Estimates, from a fitted model

Columns: ML-estimated formation enthalpy [eV/atom]; ML-estimated highest optical phonon frequency [meV]
Mg4O3: -2.70 71.0
ClO3: -0.12 159
AlFeMn2: -0.21 40.6
SbS2: -0.25 52.9
BaTeH4O6: -1.56 311
AlSe: -0.98 55.1
Pr2ZnBaSe5: -1.93 30.1
LiNdAl2H10: -0.26 218
LaW3ClO9: -2.48 119
La2FeN3: -1.26 78.8
Zn3FeSe3: -0.65 32.1
ErSi2BrO5: -3.21 140
BaP: -1.18 45.9
Dy3PtRb3S8: -1.76 43.8
SrCl2(Rb2O)2: -2.03 39.9
GeMoO3: -1.82 95.7
orthorhombic Cd2GeS4 [Cmmm, No. 65]: -0.66 49.9
GdCu0.01Co0.99O2.968: -2.59 82.2
C7I6: 0.39 181
NbAsF10: -2.65 108
N2Br3: 0.24 130
YAlCo: -0.44 39.1
Sr2Li2Te3: -1.57 37.0
YbHo2I3Cl6: -2.24 35.0